Calculated results with some random noise added

beta-Ga2O3 (C2/m), In(Ga)–O(i) complex | approximate HSE06 | transition level above valence band (+1/0) 1.86 eV
polar orthorhombic HfO2, diffusion of the Y(Hf)-V(Hf) complex, 5- charge state | approximate r2SCAN (remark: The r2SCAN search in the smaller supercell gave a path whose top lies 0.7 eV above this path's highest saddle in that same cell; The guest and the vacancy have formal charges of one sign, so they may repel, and be kept together only by the definition) | migration barrier (along [0 0 1]) 2.39 eV
alpha-Al2O3 (R-3c), Mg on Al's site next to Mg on Al's site | approximate HSE06 | transition level above valence band (+1/0) 0.08 eV
monoclinic ZrO2 (P21/c), Ge on Zr's site next to Y on Zr's site | approximate HSE06 | transition level above valence band (-1/-3) 3.9 eV
3C-SiC (F-43m), V(Si) center | approximate HSE06 (remark: v_Si(+1) can rearrange into a lower defect; v_Si can rearrange into a lower defect) | transition level above valence band (+1/0) -0.12 eV
quartz (SiO2) (P3_221), N(O)–P(Si) complex | approximate HSE06 (remark: the host may rearrange around N_O–P_Si(-2)) | transition level above valence band (0/-2) 7.19 eV
diamond cubic Si (Fd-3m), Ga on Si's site next to interstitial H | approximate HSE06 | binding energy (positive if they attract) (Fermi level at mid-gap) 1.24 eV
C (Fd-3m), O(C)–S(C) complex | approximate HSE06 (remark: O_C–S_C(-2) has rearranged away from the named sites) | binding energy (positive if they attract) (O_C(-2) + S_C(0) → O_C–S_C(-2)) 6.02 eV
ordered Hf0.5Zr0.5O2 (Pc), Sc(Hf)–V(O) complex, modeled as an ordered alloy | approximate HSE06 | transition level above valence band (+1/0) 3.54 eV
wurtzite GaN, Sn(Ga)–V(N) complex | approximate HSE06 | binding energy (positive if they attract) (between neutral defects) 1.63 eV
rhombohedral LaAlO3, interstitial tungsten (W(i)) diffusion, 2+ charge state, unpaired electrons: 2 | approximate HSE06 (remark: If the spin changes on the way, to 0 unpaired electrons, the barrier in r2SCAN could be as low as 1.05 eV, or lower if opposite spins part; If the spin changes on the way, to 0 unpaired electrons, the barrier in HSE06 could be as low as 1.02 eV, or lower if opposite spins part) | migration barrier (along [1 2 -1]) 1.58 eV
rutile GeO2 (P4_2/mnm), F(O)–Ga(Ge) complex | approximate HSE06 | binding energy (positive if they attract) (Fermi level at the conduction band's bottom) 0.84 eV
bixbyite In2O3 (Ia-3), C(O)–Ti(In) complex | approximate HSE06 (remark: the host may rearrange around C_O–Ti_In(+5); C_O–Ti_In(+5) may not be converged; the host may rearrange around C_O(+4)) | binding energy (positive if they attract) (C_O(+4) + Ti_In(+1) → C_O–Ti_In(+5)) -0.55 eV
rutile TiO2 (P42/mnm), F on O's site next to Nb on Ti's site | approximate HSE06 (remark: sensitive to the host's soft mode) | binding energy (positive if they attract) (F_O(+1) + Nb_Ti(+1) → F_O–Nb_Ti(+2)) -0.6 eV